Estimates, from a fitted model

The ML-estimated modulus of elasticity of MnAlB2 is 260 GPa (room temperature).
The ML-estimated Young modulus of Eu2CaFe2Te7 lies near 26.1 GPa.